Learned estimates of DFT results for possibly hypothetical materials.

We ran ML-GW (G0W0 from r2SCAN) on ordered SrSn0.5Ge0.5Se2 in P-1 and found that its predicted bandgap is 1.98 eV. When C13H15ClN2O6 in P21 is calculated with ML-DFT-HSE06, the predicted bandgap is 4.02 eV. When Ra4LaBiTa2O12 in P21 is calculated with ML-DFT-HSE06, the predicted bandgap is 4.15 eV. We ran ML-DFT-HSE06 on CuSb(PO4)2 in C2/m and found that its predicted bandgap is 1.62 eV. When sodium tin selenide (Na2SnSe3) in Cmc21 is calculated with ML-DFT-HSE06, the predicted bandgap is 2.38 eV. When Pb3CuGe5O14 in C2/c is calculated with ML-DFT-HSE06, the predicted bandgap is 3.80 eV. When Na2LiAsSe4 in Fddd is calculated with ML-DFT-HSE06, the predicted bandgap is 1.75 eV. When K2Li3ZrH4Ru2Cl23 in P-1 is calculated with ML-DFT-HSE06, the predicted bandgap is 1.61 eV. When yttrium tungsten oxide (Y2W3O12) in Pbcn is calculated with ML-DFT-HSE06, the predicted bandgap is 6.36 eV. When sodium plutonium oxide (NaPuO3) in Pnma is calculated with ML-DFT-HSE06, the predicted bandgap is 2.04 eV. When C2H6N2O2 in P21/c is calculated with ML-GW (G0W0 from r2SCAN), the predicted bandgap is 8.21 eV. When cesium cobalt oxide (Cs3CoO4) in P213 is calculated with ML-DFT-HSE06, the predicted bandgap is 3.00 eV. When strontium plutonium chloride (SrPuCl6) in R-3 is calculated with ML-DFT-HSE06, the predicted bandgap is 2.73 eV. We ran ML-DFT-HSE06 on layered perovskite Ca3Ti2O7 and found that its predicted bandgap is 4.10 eV. We ran ML-DFT-HSE06 on Hf4AgTe9Se5 in Pnn2 and found that its predicted bandgap is 0.00 eV. We ran ML-DFT-HSE06 on HgNp2I6 in P-31m and found that its predicted bandgap is 2.59 eV.